{"compound": "Sc3Ni2Au", "space_group": "P1", "method": "ML-DFT (r2SCAN)", "enthalpy of formation [eV atom⁻¹]": -0.55}